Learned estimates of DFT results for materials that may not exist (not first-principles results)

At the ML-r²SCAN+rVV10 with HSE06 band edges level, the monolayer phosphorene/Nb(100) interface (remark: this method failed a lab check) shows an n-type Schottky barrier height of 0.90 eV. At the ML-r²SCAN+rVV10 with HSE06 band edges level, the monolayer antimonene/CoSi2(111) interface (remark: this method failed a lab check) shows an n-type Schottky barrier height of 1.02 eV. According to ML-r²SCAN+rVV10 with HSE06 band edges, the monolayer SnSe2/Sn(100) interface (remark: this method failed a lab check) has an n-type Schottky barrier height of 0.06 eV. According to ML-r²SCAN+rVV10 with HSE06 band edges, monolayer MoSSe (S side down) on Sc(0001) (remark: this method failed a lab check) has an n-type Schottky barrier height of 0.64 eV. At the ML-r²SCAN+rVV10 with HSE06 band edges level, the monolayer MoS2/ZrSiTe interface (remark: this method failed a lab check) shows an n-type Schottky barrier height of 0.81 eV. At the ML-r²SCAN+rVV10 with HSE06 band edges level, the monolayer MoSSe (S side down)/Au(111) interface (remark: this method failed a lab check) shows an n-type Schottky barrier height of 0.44 eV. According to ML-r²SCAN+rVV10 with HSE06 band edges, the monolayer PtS2/Ru(11-20) interface (remark: this method failed a lab check) has an n-type Schottky barrier height of 1.82 eV. At the ML-r²SCAN+rVV10 with HSE06 band edges level, the monolayer SnS2/1T-TaSe2 interface (remark: this method failed a lab check) shows an n-type Schottky barrier height of 0.28 eV. At the ML-r²SCAN+rVV10 with HSE06 band edges level, the monolayer PdS2/RuO2(110) interface (remark: this method failed a lab check) shows an n-type Schottky barrier height of 1.20 eV. At the ML-r²SCAN+rVV10 with HSE06 band edges level, monolayer MoS2 on TiN(100) (remark: this method failed a lab check) shows an n-type Schottky barrier height of 0.13 eV. According to ML-r²SCAN+rVV10 with HSE06 band edges, the monolayer BiOCl/TaS2 interface (remark: this method failed a lab check) has an n-type Schottky barrier height of 1.42 eV. At the ML-r²SCAN+rVV10 with HSE06 band edges level, the monolayer HfS2/VN(100) interface (remark: this method failed a lab check) shows an n-type Schottky barrier height of 0.26 eV. According to ML-r²SCAN+rVV10 with HSE06 band edges, the monolayer ZrS3/Pt3Sn(111) interface (remark: this method failed a lab check) has an n-type Schottky barrier height of 0.22 eV. At the ML-r²SCAN+rVV10 with HSE06 band edges level, monolayer HfSe2 on Ta(110) (remark: this method failed a lab check) shows an n-type Schottky barrier height of 0.30 eV. According to ML-r²SCAN+rVV10 with HSE06 band edges, monolayer TiS3 on Ni(111) (remark: this method failed a lab check) has an n-type Schottky barrier height of 0.19 eV. At the ML-r²SCAN+rVV10 with HSE06 band edges level, the monolayer PbI2/Ag(110) interface (remark: this method failed a lab check) shows an n-type Schottky barrier height of -0.26 eV.